Estimated by a model fitted to DFT

Formula	Space group	Case	Theory	Remark	Result
monoclinic HfO2	-	complex of a Li atom at an interstitial site and a Ni interstitial	estimated HSE06	-	binding energy (positive if they attract) (Fermi level at mid-gap) -0.13 eV
silicon	-	N_i-Na_i pair	estimated HSE06	shallow levels aren't counted	transition level above valence band (+1/0) 0.26 eV
4H-SiC	-	F at an interstitial site directly beside the Co_i defect	ML-HSE06	-	energy gain upon Co_i(+1) + F_i(-1) → Co_i–F_i(0) 0.95 eV
InGaAs2	P-4m2	interstitial Lu diffusion, ordered zinc-blende, charge +1	ML-r2SCAN	-	rate-limiting migration barrier 1.07 eV
HfZrO4	Pc	Cu on Zr's site next to a vacancy of Hf, an ordered alloy	ML-estimated HSE06	-	binding energy (positive if they attract) (Cu_Zr(0) + v_Hf(0) → Cu_Zr–v_Hf(0)) 1.25 eV
zinc-blende ZnSe	-	interstitial P atom, q = 0	ML-predicted r2SCAN	-	migration barrier 0.69 eV
monoclinic ZrO2	-	Ag replacing a Zr atom paired with a Ti_Zr substitution	ML-HSE06	shallow levels aren't counted	-2/-3 ionization level above the VBM 1.93 eV
wurtzite GaN	-	Fe-on-Ga substitution with Co at an interstitial site as its nearest neighbour	surrogate HSE06	-	binding energy (Fermi level at the conduction band's bottom) 1.07 eV
α-quartz SiO2	-	Cd_Si-F_O complex	surrogate HSE06	-	binding energy when E_F lies at mid-gap 4.02 eV
wurtzite AlN	-	nearest-neighbor pair of a Sc atom occupying an Al site and Cd at an Al site	surrogate HSE06	-	fixed-charge binding energy (q = -1) 0.03 eV
β-Ga2O3	-	Br substituting for O next to substitutional Li on the Ga sublattice	ML-HSE06	shallow levels aren't counted	transition level above valence band (+2/+1) 0.74 eV
Sc2O3	-	interstitially diffusing Re with charge +2, bixbyite	estimated r2SCAN	-	diffusion barrier 2.29 eV
α-Al2O3	R-3c	complex of a Fe atom occupying an Al site and a Cu_i interstitial	ML-predicted HSE06	-	fixed-charge binding energy for Fe_Al(0) + Cu_i(+1) → Fe_Al–Cu_i(+1) 0.54 eV
NiSi2	Fm-3m	H_Ni bound to a nearest-neighbour Ni vacancy, fluorite-type	estimated r2SCAN	-	migration barrier 1.87 eV
rutile TiO2	P42/mnm	nearest-neighbour pair of a single W atom replacing Ti and the Zn-on-Ti substitution	surrogate HSE06	-	complex binding energy, W_Ti(+2) + Zn_Ti(-2) → W_Ti–Zn_Ti(0) 0.42 eV
zinc-blende GaAs	-	K_Ga substitution paired with Mo at a Ga site	surrogate HSE06	-	binding energy when E_F lies at the valence band's top 0.34 eV
zinc-blende BAs	-	Na on B's site next to Ta on B's site	ML-predicted HSE06	-	neutral-state association energy 2.08 eV
hafnon, HfSiO4	-	Al_Hf-Co_i complex	surrogate HSE06	shallow levels aren't counted	position of the +2/+1 level above the VBM 1.68 eV
wurtzite ZnO	P63mc	Mn-on-Zn substitution next to a vacancy left by a missing Zn atom	ML-estimated HSE06	shallow levels aren't counted	ε(+1/0) − E_V 0.78 eV
2H-WSe2	-	nearest-neighbor pair of oxygen in place of one selenium atom and iron replacing a tungsten atom	ML-HSE06	shallow levels aren't counted	0/-2 level relative to the VBM 1.06 eV
A-type La2O3	-	substitutional F on the O site and Mo on the La sublattice on neighbouring sites	ML-HSE06	-	pair binding energy (F_O(-1) + Mo_La(-3) → F_O–Mo_La(-4)) 0.63 eV
tetragonal SrTiO3	-	C_O substitutional defect as a nearest neighbour of a single Be atom replacing Sr	surrogate HSE06	-	energy lowering upon pairing, Be_Sr(0) + C_O(+6) → Be_Sr–C_O(+6) 1.64 eV
cubic In2O3	-	Hf on In's site next to interstitial Cu	ML-predicted HSE06	shallow levels aren't counted	thermodynamic charge transition level (+3/+2) from the valence band 1.02 eV
rutile GeO2	-	Be_i-Cr_i complex	ML-predicted HSE06	-	binding energy (positive if they attract) (between neutral defects) 1.18 eV